- Sr8CrCo6RhO24 (P4/mmm), neutral O vacancy, O-rich: ML-DFT (r2SCAN) formation energy 0.2 eV
- ordered BaSe0.5S0.5 (R-3m), point defect Cl(Se): ML-r2SCAN+rVV10 with HSE06 band edges (remark: further charges may be stable) transition level above valence band (+1/0) 2.9 eV
- amorphous Hf42Al38Sc20 oxynitride with 19% N: ML-r2SCAN+rVV10 (remark: a learned potential made the glass) formation energy -3.2 eV/atom
- BeSb2 (P42/ncm): ML-r2SCAN and r2SCAN+rVV10 electronic permittivity 14
- a-WSiOxNy (W:Si = 52:48, O:N = 62:38): ML-DFT (r2SCAN) (remark: a learned potential made the glass) static dielectric constant 10
- LiFe2F7 (P21/c): ML-hybrid DFT (HSE06) predicted band gap 4.9 eV
- ordered Mg0.5Zn0.5Se (R3m): ML-hybrid DFT (HSE06) predicted band gap 2.7 eV
- crystalline WN/a-HfO2: ML-DFT (r2SCAN) (remark: a learned potential made the glass) unrelaxed work of separation 2.6 J/m²